Surrogate-model predictions for materials that may not exist (not simulated directly)

Within ML-r2SCAN, Mg2Al6B2C5 [R-3c] is found to have an electronic dielectric constant of 8.6.
Within ML-r2SCAN with HSE06's shift, melt-quenched amorphous Bi2O3-doped Nb2O5 (16 mol% Bi2O3) (remark: a learned potential made the glass; this method failed a lab check) is found to have a predicted E_Tauc of 4.00 eV.
A (01-11)-oriented surface of CaGe2 [P-3m1] was studied in an ML model of the study of adsorption in HSE06 (starting from r2SCAN's structures), where its HSE06 ΔE_ads(H) equals -0.33 eV.
Within ML-r2SCAN, LiVFe2Si2 [P-3m1] is found to have a shear modulus of 71 GPa.